Estimates, from a fitted model

Columns: ML-estimated volume per atom [Å³]; ML-estimated highest optical phonon frequency [THz]
Rb1 S3 Zr1 = 26.5 12.6
Sc2PrSi2C [P4/mmm] = 18.88 16.4
Cd2 H10 Mo3 N2 Se2 = 12.43 66.6
Ga2 K8 O7 = 18.82 18.0
Sc1 Tm1 = 27.3 5.35
Au2 Pb1 Sb2 = 24.5 4.49
KMg4P3O12 = 11.91 35.0
Bi1 F1 H5 N1 O4 Sn1 = 10.22 79.3